Machine-learning estimates, not calculations

estimated HSE06 gives a Mg substitutional on B neighboring a B-site vacancy (Mg_B–V_B) in h-boron nitride [P63/mmc] a binding energy (positive if they attract) (Mg_B(+1) + v_B(0) → Mg_B–v_B(+1)) of 4 eV.

ML-estimated HSE06 gives a Hf substitutional on Ga neighboring a K interstitial defect (Hf_Ga–K_i) in CuAu-type InGaAs2 (ordered alloy) a binding energy (positive if they attract) (between neutral defects) of -0.2 eV.

ML-estimated HSE06 gives a Cr interstitial defect neighboring a Fe interstitial defect (Cr_i–Fe_i) in diamond cubic silicon a binding energy (positive if they attract) (Cr_i(0) + Fe_i(0) → Cr_i–Fe_i(0)) of 0.56 eV.

estimated HSE06 gives Al on Si's site next to N on O's site in alpha-quartz SiO2 [P3221] a binding energy (positive if they attract) (Al_Si(0) + N_O(0) → Al_Si–N_O(0)) of 1.55 eV.

ML-predicted HSE06 predicts that interstitial F next to interstitial N in 4H-SiC [P63mc] has a binding energy (positive if they attract) (Fermi level at mid-gap) of 1.2 eV.

surrogate HSE06 predicts that a S substitutional on O neighboring a H interstitial defect (S_O–H_i) in c-indium oxide has a binding energy (positive if they attract) (S_O(+2) + H_i(+1) → S_O–H_i(+3)) of -0.45 eV.

ML-predicted HSE06 gives a Se substitutional on O neighboring a Zr substitutional on Hf (Se_O–Zr_Hf) in monoclinic hafnium oxide a binding energy (positive if they attract) (Se_O(+2) + Zr_Hf(0) → Se_O–Zr_Hf(+2)) of 0.07 eV.

ML-predicted HSE06 gives a C substitutional on Si neighboring a Ta substitutional on Si (C_Si–Ta_Si) in beta-silicon nitride a binding energy (positive if they attract) (Fermi level at the conduction band's bottom) of 0.72 eV.

ML-HSE06 predicts that Ga on Zr's site next to Re on Zr's site in monoclinic ZrO2 [P21/c] has a binding energy (positive if they attract) (Ga_Zr(-1) + Re_Zr(-2) → Ga_Zr–Re_Zr(-3)) of -0.09 eV.

ML-estimated HSE06 predicts that a Cl substitutional on O neighboring a Li interstitial defect (Cl_O–Li_i) in corundum (alumina) has a binding energy (positive if they attract) (between neutral defects) of 2.13 eV.

ML-estimated HSE06 gives a Li substitutional on Al neighboring a Sr substitutional on Al (Li_Al–Sr_Al) in wurtzite aluminum nitride [P63mc] a binding energy (positive if they attract) (Li_Al(0) + Sr_Al(+1) → Li_Al–Sr_Al(+1)) of 1.75 eV.

estimated HSE06 predicts that a Be substitutional on Zr neighboring a Ge substitutional on Zr (Be_Zr–Ge_Zr) in HZO [Pc] (ordered alloy) has a binding energy (positive if they attract) (Be_Zr(-2) + Ge_Zr(0) → Be_Zr–Ge_Zr(-2)) of 0.44 eV.

ML-predicted HSE06 gives a Hf substitutional on Zn neighboring an O-site vacancy (Hf_Zn–V_O) in wurtzite zinc oxide a binding energy (positive if they attract) (Fermi level at mid-gap) of -1.08 eV.

estimated HSE06 predicts that a Mo substitutional on W neighboring a Ti substitutional on W (Mo_W–Ti_W) in 2H-tungsten disulfide has a binding energy (positive if they attract) (between neutral defects) of -0.13 eV.

ML-predicted HSE06 predicts that Sb on Si's site next to Te on O's site in Si2N2O [Cmc21] has a binding energy (positive if they attract) (Sb_Si(+1) + Te_O(+1) → Sb_Si–Te_O(+2)) of -0.26 eV.

surrogate HSE06 predicts that a Be substitutional on In neighboring a Sr substitutional on In (Be_In–Sr_In) in IGZO [P2/m] (ordered alloy) has a binding energy (positive if they attract) (between neutral defects) of 1.08 eV.

estimated HSE06 gives an In substitutional on Ti neighboring a H interstitial defect (In_Ti–H_i) in rutile titanium dioxide a binding energy (positive if they attract) (Fermi level at the host's own trapped hole's level) of -0.02 eV.

ML-predicted HSE06 predicts that an As substitutional on In neighboring a N interstitial defect (As_In–N_i) in zincblende indium phosphide has a binding energy (positive if they attract) (As_In(0) + N_i(-1) → As_In–N_i(-1)) of 0.8 eV.

ML-HSE06 predicts that a Cl substitutional on O neighboring a Li substitutional on Ga (Cl_O–Li_Ga) in beta-gallium oxide has a binding energy (positive if they attract) (Cl_O(+1) + Li_Ga(-1) → Cl_O–Li_Ga(0)) of 1.39 eV.

estimated HSE06 gives a Mg substitutional on Sn neighboring a Se substitutional on O (Mg_Sn–Se_O) in cassiterite (tin dioxide) a binding energy (positive if they attract) (Mg_Sn(0) + Se_O(0) → Mg_Sn–Se_O(0)) of 2.65 eV.

ML-HSE06 predicts that a Te substitutional on S neighboring a H interstitial defect (Te_S–H_i) in molybdenite (molybdenum disulfide) [P63/mmc] has a binding energy (positive if they attract) (Fermi level at mid-gap) of 0.09 eV.

ML-HSE06 gives a substitutional As impurity neighboring a substitutional K impurity (As_Ge–K_Ge) in diamond-cubic germanium a binding energy (positive if they attract) (between neutral defects) of 1.65 eV.

ML-predicted HSE06 predicts that Li on Be's site next to Sr on Be's site in wurtzite BeO [P63mc] has a binding energy (positive if they attract) (between neutral defects) of 1 eV.

estimated HSE06 gives Li on Ga's site next to interstitial Mn in wurtzite GaN [P63mc] a binding energy (positive if they attract) (Li_Ga(-2) + Mn_i(+2) → Li_Ga–Mn_i(0)) of 3.39 eV.